Estimated by a model fitted to DFT

Fd-3m YIr2(111) on Fd-3m Ge(111) by estimated r²SCAN+rVV10 (remark: this method failed a lab check: work of separation) -> W_sep 2.9 J/m²
cubic Si(110)/cubic PbTiO3(110) stack by estimated r²SCAN+rVV10 -> W_sep 2.1 J/m²
Pa-3 MgSe2(100) on P63mc BeO(11-20) by estimated r²SCAN+rVV10 -> W_sep 0.4 J/m²
β-Mo2N(100)/bcc W(110) stack by estimated r²SCAN+rVV10 -> W_sep 4.5 J/m²
R-3m HgIn(01-12) on I4/mmm HfH2(101) by estimated r²SCAN+rVV10 -> W_sep 1.5 J/m²
tetragonal MgF2(110)/cubic CuI(110) stack by estimated r²SCAN+rVV10 -> W_sep 0.2 J/m²
AgMg(110)–YB2(10−11) interface by estimated r²SCAN+rVV10 (remark: this method has passed no lab check, and failed one on pairs that react) -> W_sep 1.9 J/m²
hexagonal YGa2(11-20)/rhombohedral GeTe(11-20) stack by estimated r²SCAN+rVV10 (remark: this method failed a lab check: work of separation) -> W_sep 1.3 J/m²
Cmcm YGe3(001) on P21/m In6S7(101) by estimated r²SCAN+rVV10 (remark: this method failed a lab check: work of separation) -> W_sep 0.9 J/m²
Fd-3m ZrMo2(111) on 4H SiC(0001)A by estimated r²SCAN+rVV10 (remark: this method failed a lab check: work of separation) -> W_sep 5.4 J/m²
Cd(0001)–KMgF3(110) interface by estimated r²SCAN+rVV10 (remark: this method failed a lab check: a work of adhesion's change between two substrates) -> W_sep 0.4 J/m²
Cmc21 Ge2ON2(110) on P21/m HfSe3(001) by estimated r²SCAN+rVV10 -> W_sep 0.4 J/m²
orthorhombic HfSi(210)/A15 Cr3Si(100) stack by estimated r²SCAN+rVV10 -> W_sep 3.5 J/m²
hexagonal Ti5Si3(10-11)/CsCl-type YbIn(110) stack by estimated r²SCAN+rVV10 -> W_sep 2.3 J/m²
cubic ZrB12(100)/cubic NbC(100) stack by estimated r²SCAN+rVV10 -> W_sep 3.3 J/m²
tetragonal Nb5Ge3(110)/bcc Li(111) stack by estimated r²SCAN+rVV10 -> W_sep 2.3 J/m²